Estimates for ideal, clean interfaces

crystal & functional & work of separation [J/m²] \\
\hline
tetragonal Nb$_5$Se$_4$(100) with an orthorhombic CuTe(001) overlayer & ML-r2SCAN+rVV10 & 0.2 \\